At the ML-r²SCAN level, amorphous SiO2/HfO2 with an oxide layer of 75% Nb and 25% C (remark: a learned potential made the glass; this method failed a lab check; the HfO2 is largely crystalline) shows a Vth change of -0.290 V.
According to ML-r²SCAN, amorphous SiO2/HfO2 with an oxide layer of 75% Mg and 25% Y (remark: a learned potential made the glass; this method failed a lab check; the HfO2 is largely crystalline) has a Vth change of -0.366 V.
According to ML-r²SCAN, (Ba,P)O_x-inserted amorphous SiO₂/HfO₂ (inserted cations: 50% Ba, 50% P) (remark: a learned potential made the glass; this method failed a lab check; the HfO2 is largely crystalline) has a Vth change of -0.846 V.
According to ML-r²SCAN, (La,Ti)O_x-inserted amorphous SiO₂/HfO₂ (inserted cations: 75% La, 25% Ti) (remark: a learned potential made the glass; this method failed a lab check; the HfO2 is largely crystalline) has a Vth change of -0.496 V.
According to ML-r²SCAN, (C,W)O_x-inserted amorphous SiO₂/HfO₂ (inserted cations: 75% C, 25% W) (remark: a learned potential made the glass; this method failed a lab check; the HfO2 is largely crystalline) has a Vth change of -0.447 V.
At the ML-r²SCAN level, (Lu,Pa)O_x-inserted amorphous SiO₂/HfO₂ (inserted cations: 50% Lu, 50% Pa) (remark: a learned potential made the glass; this method failed a lab check; the HfO2 is largely crystalline) shows a Vth change of -0.093 V.
According to ML-r²SCAN, an amorphous SiO₂/HfO₂ gate stack with 10.9×10¹⁴ cations/cm² in its 50% Ag–50% Lu oxide dipole layer (remark: a learned potential made the glass; this method failed a lab check; the HfO2 is largely crystalline) has a Vth change of -0.804 V.
According to ML-r²SCAN, (Dy,Mo)O_x-inserted amorphous SiO₂/HfO₂ (inserted cations: 75% Dy, 25% Mo) (remark: a learned potential made the glass; this method failed a lab check; the HfO2 is largely crystalline) has a Vth change of -0.290 V.
At the ML-r²SCAN level, (Te,Lu)O_x-inserted amorphous SiO₂/HfO₂ (inserted cations: 75% Te, 25% Lu) (remark: a learned potential made the glass; this method failed a lab check; the HfO2 is largely crystalline) shows a Vth change of -0.676 V.
At the ML-r²SCAN level, amorphous SiO₂/HfO₂ with a dipole layer of Pm oxide (remark: a learned potential made the glass; this method failed a lab check; the HfO2 is largely crystalline) shows a Vth change of -0.546 V.
At the ML-r²SCAN level, an amorphous SiO₂/HfO₂ gate stack with 3.6×10¹⁴ cations/cm² in its 50% Al–50% Rb oxide dipole layer (remark: a learned potential made the glass; this method failed a lab check; the HfO2 is largely crystalline) shows a Vth change of -1.023 V.
At the ML-r²SCAN level, amorphous SiO2/HfO2 with an oxide layer of 75% Ce and 25% In (remark: a learned potential made the glass; this method failed a lab check; the HfO2 is largely crystalline) shows a Vth change of -0.422 V.
At the ML-r²SCAN level, (Tm,Te)O_x-inserted amorphous SiO₂/HfO₂ (inserted cations: 75% Tm, 25% Te) (remark: a learned potential made the glass; this method failed a lab check; the HfO2 is largely crystalline) shows a Vth change of -0.340 V.
At the ML-r²SCAN level, a stack with Cs oxide between amorphous SiO₂ and amorphous HfO₂ at a coverage of 3.6×10¹⁴ cations/cm² (remark: a learned potential made the glass; this method failed a lab check; the HfO2 is largely crystalline) shows a Vth change of -2.185 V.
At the ML-r²SCAN level, amorphous SiO2/HfO2 with an oxide layer of 75% W and 25% Ag (remark: a learned potential made the glass; this method failed a lab check; the HfO2 is largely crystalline) shows a Vth change of -0.519 V.
At the ML-r²SCAN level, (Al,Nd)O_x-inserted amorphous SiO₂/HfO₂ (inserted cations: 50% Al, 50% Nd) (remark: a learned potential made the glass; this method failed a lab check; the HfO2 is largely crystalline) shows a Vth change of -0.307 V.